Estimates, from a fitted model

# ML-estimated forbidden gap [eV]; ML-estimated Debye temperature Θ_D [kelvins]; ML-estimated bulk modulus K [gigapascals]
Ag1.44Cu0.48O0.9N0.18 is 1.65, 171, 76
CrAg3BrO4 is 1.72, 188, 51
Ho2Ru1.4V0.6O7 is 0.87, 424, 179
Sn0.55Ge0.45Se is 0.96, 193, 37.3
GeSe0.92S0.08 is 1.21, 224, 36.1
Zr0.2Mn2Ge0.8O4 (No. 62) is 3.83, 471, 127
B0.8NZn0.2 is 5.34, 1085, 272
SiHfTe4 is 0.79, 176, 28.4